# Output of a DFT surrogate for materials that may not exist (not first-principles results)

potassium europium selenide (KEuSe2) (space group R-3m), (0001)-oriented surface
functional: ML-r²SCAN+rVV10
surface energy: 0.53 J/m²

barium vanadium oxide (Ba2V3O9) (space group P2_1), (001)-oriented surface
functional: ML-r²SCAN+U
surface energy: 0.60 J/m²

(100)-oriented AsSe surface (space group P2_1/c)
functional: ML-r²SCAN+rVV10
surface energy: 0.16 J/m²

titanium ruthenium germanide (TiRuGe) (space group Pnma), (101)-oriented surface
functional: ML-r2SCAN
surface energy: 1.82 J/m²

scandium gallium oxide (ScGaO2) (space group P-1), (10-1)-oriented surface
functional: ML-r2SCAN
surface energy: 0.70 J/m²

(11-20)-oriented intermetallic FeCo6 surface (space group R-3)
functional: ML-r²SCAN+rVV10
surface energy: 2.96 J/m²

(210)-oriented intermetallic CuLaBa2 surface (space group F-43m)
functional: ML-r2SCAN
surface energy: 0.44 J/m²

Tl2In (space group Cmmm), (010) surface
functional: ML-r2SCAN
surface energy: 0.30 J/m²

indium aluminum telluride (InAl3Te6) (space group P3_1), (10-11)-oriented surface
functional: ML-r2SCAN
surface energy: 0.35 J/m²

(NS)(PF6) (space group P1), (01-1)-oriented surface
functional: ML-r²SCAN+rVV10
surface energy: 0.14 J/m²

titanium tin telluride (Ti3SnTe6) (space group R-3), (10-17)-oriented surface
functional: ML-r²SCAN+D4
surface energy: 0.28 J/m²

barium platinum sulfide (Ba4PtS3) (space group I4/mmm), (110)-oriented surface
functional: ML-r2SCAN
surface energy: 0.42 J/m²